Estimates for ideal, clean interfaces

Calculations on a film of cubic ScPd3(100) on marcasite-type CuSe2(101) with estimated r2SCAN+rVV10 yield an interfacial work of separation of 2.81 J/m^2.

Calculations on R-3m HgIn(11-20) on P63/mmc Ru(0001) with estimated r2SCAN+rVV10 yield an interfacial work of separation of 2.59 J/m^2.

With estimated r2SCAN+rVV10, we obtain for P4/mmm TiAl(101) on P4/nmm AgLaOS(001) (remark: this method failed a lab check: work of separation) an interfacial work of separation of 1.92 J/m^2.

Calculations on a film of cubic Pd3Sn(110) on orthorhombic HfGeTe4(010) with estimated r2SCAN+rVV10 (remark: this method failed a lab check: work of separation) yield an interfacial work of separation of 1.51 J/m^2.

With estimated r2SCAN+rVV10, we obtain for P-6m2 NbN(10-10) on R-3 BaSnF6(11-20) (remark: this method failed a lab check: work of separation) an interfacial work of separation of 0.51 J/m^2.

With estimated r2SCAN+rVV10, we obtain for a film of cubic ScSe(100) on cubic ErSb(100) an interfacial work of separation of 0.82 J/m^2.

Calculations on a film of cubic Ca(111) on tetragonal PbTiO3(100) with estimated r2SCAN+rVV10 (remark: this method failed a lab check: work of separation) yield an interfacial work of separation of 2.42 J/m^2.

With estimated r2SCAN+rVV10, we obtain for a film of hexagonal WB2(0001) on hexagonal WC(10-11) an interfacial work of separation of 5.46 J/m^2.

With estimated r2SCAN+rVV10, we obtain for a film of tetragonal CoPt(001) on TiO2(110) [P42/mnm] (remark: this method failed a lab check: work of separation) an interfacial work of separation of 1.54 J/m^2.

With estimated r2SCAN+rVV10, we obtain for the AlF3(10−10)/Tl(0001) interface (remark: this method failed a lab check: a work of adhesion's change between two substrates) an interfacial work of separation of 0.26 J/m^2.

With estimated r2SCAN+rVV10, we obtain for Pnma MoGe2(001) on P4/mcc NbTe4(110) an interfacial work of separation of 1.47 J/m^2.

Calculations on a film of tetragonal Cu2ZnGeSe4(101) on monoclinic HfO2(10-1) with estimated r2SCAN+rVV10 yield an interfacial work of separation of 0.86 J/m^2.

Calculations on a film of fcc Cu(100) on C15 LuIr2(111) with estimated r2SCAN+rVV10 yield an interfacial work of separation of 3.63 J/m^2.

Calculations on Cmcm ZrSi2(021) on Pm-3m YMg(110) with estimated r2SCAN+rVV10 yield an interfacial work of separation of 2.96 J/m^2.

With estimated r2SCAN+rVV10, we obtain for a film of orthorhombic FeP2(001) on orthorhombic Sr2Sn(100) an interfacial work of separation of 1.76 J/m^2.

With estimated r2SCAN+rVV10, we obtain for the Na2O(110)/Ag(001) interface (remark: this method failed a lab check: a work of adhesion's change between two substrates) an interfacial work of separation of 0.95 J/m^2.